{"compound": "orthorhombic Fe5Nb3", "space_group": "Pbam", "method": "ML-r²SCAN", "electrical resistivity at 300 K [uOhm cm]": 66}
{"compound": "orthorhombic IrMg2Rh", "space_group": "Pnma", "method": "ML-r²SCAN", "electrical resistivity at 300 K [uOhm cm]": 30}
{"compound": "tetragonal La6Nd3AlV6Ge12", "space_group": "P-42m", "method": "ML-GGA-PBEsol", "electrical resistivity at 300 K [uOhm cm]": 177}
{"compound": "orthorhombic Ta4Mn3Co", "space_group": "Pmmm", "method": "ML-r²SCAN", "electrical resistivity at 300 K [uOhm cm]": 19}